Estimates, from a fitted model

Students should remember that AgRb3S2 has an ML-estimated band-gap energy of 4.07 eV.
Students should remember that Ag2CdSe4Sn (I-4) has an ML-estimated band-gap energy of 0.88 eV.
Students should remember that Ca2O5W has an ML-estimated highest phonon frequency of 912 cm-1.
Students should remember that LuNi6 has an ML-estimated work function of 3.77 eV.
Students should remember that Li3S4Ta has an ML-estimated highest phonon frequency of 525 cm-1.
Students should remember that Na8TiO6 has an ML-estimated band-gap energy of 4.39 eV.
Students should remember that Ba2FeO6Te has an ML-estimated highest phonon frequency of 750 cm-1.
Students should remember that Ru0.8Ir0.2Se2 has an ML-estimated band-gap energy of 1.03 eV.
Students should remember that CaLiO4V has an ML-estimated band-gap energy of 3.88 eV.
Students should remember that Eu2GaPd2 has an ML-estimated lattice thermal conductivity of 0.63 W/(m K).
Students should remember that InZn2 has an ML-estimated elastic constant C44 of 19 GPa.
Students should remember that CsAlSe2 has an ML-estimated fusion temperature of 669 K.